- Ca₂Cu₃P₄ (Ibam, #72): ML-DFT-r2SCAN 700–1350 nm absorption cross section per volume of a sphere in water in the small-particle limit 6.81 μm²/μm³
- MgZr₂O₅ (Cmcm, #63): ML-DFT-r2SCAN Debye temperature (ΘD) 522 K
- HfTa₅Ir₆ (Cmmm, #65): ML-DFT-r2SCAN bulk resistivity times mean free path along the axis where the product is largest 9.8 ×10⁻¹⁶ Ω m²
- Ca₃C₃Se (P6̄m2, #187): ML-DFT-r2SCAN reflectivity below the band gap 0.153